Surrogate-model predictions

| formula | space group | system | functional | long-range migration barrier [eV] |
|---|---|---|---|---|
| SiC | F-43m | W atom at an interstitial site carrying total charge +4, 3C | ML-r2SCAN | 2.49 |